Machine-learning estimates, not calculations

Compound & Method & Remark & Work of separation [J/m2] \\
\hline
Mg(0001) on VSi2(0001) (C40 structure) & estimated r2SCAN+rVV10 & this method has passed no lab check, and failed one on pairs that react & 1.95 \\
Pnma Ba3GeO(010) on Cmc21 Ge2ON2(110) & estimated r2SCAN+rVV10 & - & 2.68 \\